Estimates, from a fitted model

Panel (b): Sc$_{0.4}$Al$_{0.6}$F$_{3}$ [Pm-3m], room-temperature ML-estimated highest optical mode frequency 670 cm⁻¹.